# Neural-network predictions (not simulated directly)

- Na4OBr2 (I4/mmm): ML-r2SCAN+rVV10 highest phonon frequency ω_max 470 cm-1
- KYMo2O8 (P-1): ML-r2SCAN shifted to the HSE06 gap long-wavelength refractive index 1.98